Estimated by a model fitted to DFT

AlN (aluminum nitride), nitrogen-vacancy-assisted migration of nitrogen-site bromine, +3 charge state; surrogate HSE06; migration barrier: 4.66 eV
beta-Ga2O3 (C2/m), Sr on Ga's site next to a vacancy of Ga; surrogate HSE06; pairing energy (positive = bound) for Sr$_{Ga}^{1-}$ + Vac$_{Ga}^{1-}$ ⇌ (Sr$_{Ga}$-Vac$_{Ga}$)$^{2-}$: 0.59 eV
hexagonal La2O3 (P-3m1), Zn on La's site next to a vacancy of La; ML-HSE06 (remark: shallow levels aren't counted); (1-/2-) level's depth below the conduction band minimum: 4.07 eV
h-boron nitride (P6$_{3}$/mmc), copper–aluminum complex (Cu$_{i}$–Al$_{B}$); ML-predicted HSE06; pairing energy (positive = bound) for Al$_{B}^{0}$ + Cu$_{i}^{1+}$ ⇌ (Al$_{B}$-Cu$_{i}$)$^{1+}$: 0.62 eV
zinc-blende GaAs (F-43m), As on Ga's site next to a vacancy of Ga; ML-estimated HSE06 (remark: shallow levels aren't counted); (1-/2-) level relative to the valence band maximum: 1.19 eV
β-silicon nitride, lutetium–hafnium complex (Lu$_{Si}$–Hf$_{Si}$); ML-predicted HSE06; pairing energy (positive = bound) for n-type limit, E$_{F}$ = E$_{c}$: -0.95 eV
2H-MoS2 (P63/mmc), Si on Mo's site next to Ta on Mo's site; ML-estimated HSE06; pairing energy (positive = bound) for p-type limit, E$_{F}$ = E$_{v}$: 0.02 eV
ZnS (F-43m), Ta migration by the vacancy mechanism, zinc-blende, on Zn's site, paired with a vacancy of Zn, charge +1; ML-predicted r2SCAN; migration barrier: 1.82 eV
HfO2 (Pca21), Ag on Hf's site next to Y on Hf's site; estimated HSE06; pairing energy (positive = bound) for neutral defects: 0.74 eV
cubic BAs (F-43m), Ba on B's site next to P on B's site; estimated HSE06 (remark: shallow levels aren't counted); (2+/1+) level's depth below the conduction band minimum: 1.48 eV
low quartz (silicon dioxide), potassium–vacancy complex (K$_{i}$–Vac$_{O}$); ML-estimated HSE06; pairing energy (positive = bound) for neutral defects: 1.57 eV
HfZrO$_{4}$ (HZO) (Pc), potassium–aluminum complex (K$_{Zr}$–Al$_{Zr}$), ordered alloy phase; ML-estimated HSE06; pairing energy (positive = bound) for E$_{F}$ = E$_{v}$ + E$_{g}$/2: 0.23 eV
wurtzite beryllia, zirconium–boron complex (Zr$_{Be}$–B$_{Be}$); ML-HSE06; pairing energy (positive = bound) for neutral defects: 2.17 eV
rutile (titania), manganese–vacancy complex (Mn$_{i}$–Vac$_{Ti}$); surrogate HSE06 (remark: shallow levels aren't counted); (3+/0) level's depth below the conduction band minimum: 2.58 eV
Si (silicon), pair made of a vanadium interstitial and a fluorine interstitial; ML-HSE06; pairing energy (positive = bound) for F$_{i}^{1+}$ + vanadium$_{i}^{1+}$ ⇌ (F$_{i}$-vanadium$_{i}$)$^{2+}$: 0.42 eV
monoclinic zirconium dioxide (P2$_{1}$/c), lanthanum–indium complex (La$_{Zr}$–In$_{Zr}$); ML-HSE06; pairing energy (positive = bound) for In$_{Zr}^{1+}$ + La$_{Zr}^{0}$ ⇌ (In$_{Zr}$-La$_{Zr}$)$^{1+}$: 1.27 eV
alpha-Al2O3 (R-3c), As on O's site next to a vacancy of O; ML-HSE06; pairing energy (positive = bound) for neutral defects: 2.11 eV
ZnO (zinc(II) oxide), oxygen–hydrogen complex (O$_{i}$–H$_{i}$); estimated HSE06; pairing energy (positive = bound) for E$_{F}$ = E$_{v}$ + E$_{g}$/2: 0.31 eV
ZnTe (zinc telluride), silicon–aluminum complex (Si$_{Zn}$–Al$_{Zn}$); ML-HSE06; pairing energy (positive = bound) for Al$_{Zn}^{1+}$ + Si$_{Zn}^{0}$ ⇌ (Al$_{Zn}$-Si$_{Zn}$)$^{1+}$: 0.26 eV
4H-silicon carbide, hydrogen–beryllium complex (H$_{i}$–Be$_{i}$); surrogate HSE06; pairing energy (positive = bound) for neutral defects: 2.02 eV
2H-tungsten diselenide (P6$_{3}$/mmc), nitrogen–beryllium complex (N$_{i}$–Be$_{W}$); estimated HSE06 (remark: shallow levels aren't counted); (1-/2-) level relative to the valence band maximum: 1.04 eV
InP (F-43m), Lu migration by the vacancy mechanism, zinc-blende, on In's site, paired with a vacancy of In, charge -3; ML-predicted r2SCAN; migration barrier: 1.73 eV
Ge (germanium), manganese–tin complex (Mn$_{i}$–Sn$_{Ge}$); surrogate HSE06; pairing energy (positive = bound) for p-type limit, E$_{F}$ = E$_{v}$: 0.07 eV
GaN (gallium(III) nitride), titanium–rhenium complex (Ti$_{Ga}$–Re$_{Ga}$); surrogate HSE06; pairing energy (positive = bound) for neutral defects: 0.61 eV
2H-tungsten disulphide (P6$_{3}$/mmc), chromium–fluorine complex (Cr$_{i}$–F$_{S}$); ML-predicted HSE06 (remark: shallow levels aren't counted); (1+/0) level relative to the valence band maximum: 1.23 eV
CdTe (cadmium telluride), Mn$_{i}$ diffusion, +1 charge state; ML-HSE06; migration barrier: 0.52 eV
HfSiO$_{4}$ (hafnium orthosilicate) (I4$_{1}$/amd), scandium–sodium complex (Sc$_{Hf}$–Na$_{Hf}$); surrogate HSE06; pairing energy (positive = bound) for Na$_{Hf}^{1-}$ + Sc$_{Hf}^{1-}$ ⇌ (Na$_{Hf}$-Sc$_{Hf}$)$^{2-}$: -0.07 eV
Cu2O (Pn-3m), Mn on Cu's site next to Y on Cu's site; ML-estimated HSE06; pairing energy (positive = bound) for neutral defects: -0.05 eV
orthorhombic disilicon dinitride oxide, Ga$_{i}$ diffusion, +3 charge state; ML-predicted r2SCAN; migration barrier: 0.75 eV
GaP (gallium(III) phosphide), magnesium–calcium complex (Mg$_{Ga}$–Ca$_{Ga}$); ML-HSE06; pairing energy (positive = bound) for Ca$_{Ga}^{1-}$ + Mg$_{Ga}^{1-}$ + 2 h⁺ ⇌ (Ca$_{Ga}$-Mg$_{Ga}$)$^{0}$: 0.1 eV
tetragonal STO, Mo$_{i}$ diffusion, +4 charge state; ML-predicted r2SCAN; migration barrier: 2.02 eV
ZnSe (F-43m), Zr migration by the vacancy mechanism, zinc-blende, on Zn's site, paired with a vacancy of Zn, charge -2; ML-estimated r2SCAN; migration barrier: 1.66 eV